CrSi on Si(001)
functional: ML-r²SCAN with HSE06 band edges
remark: this method failed a lab check
n-type Schottky barrier height: 0.59 eV

BaNi₂In (space group Pmma)
functional: ML-r2SCAN
free-carrier plasma frequency: 3.44 eV